Estimates from a network trained on simulations:

## Ba7Ag(AlO3)6 in P-1, no. 2
ML-HSE06 results
estimated band gap: 1.7 eV

## YCrSe3 in R-3c, no. 167
ML-HSE06 results
estimated band gap: 0.9 eV

## Zr3O3N2 in Cmcm, no. 63
ML-GW (G₀W₀@r2SCAN) results
estimated band gap: 4.4 eV

## CsSbO4 in I41/a
ML-HSE06 results
estimated band gap: 4.2 eV

## Na3ScH6C12Cl10 in Pmn2_1, no. 31
ML-HSE06 results
estimated band gap: 3.7 eV

## RbW2O6 in Pmma, no. 51
ML-HSE06 results
estimated band gap: 0.0 eV

## N15H17IO3 in P-1, no. 2
ML-HSE06 results
estimated band gap: 2.6 eV

## Ca36FeW5O72 in P-1
ML-HSE06 results
estimated band gap: 1.5 eV